These calculated values have been blurred a little, so none is exact

fluorite-type calcium fluoride (Fm-3m, no. 225), Mg hopping between interstitial positions, q=+2; approximate r2SCAN meta-GGA; migration barrier (in all three dimensions): 1.83 eV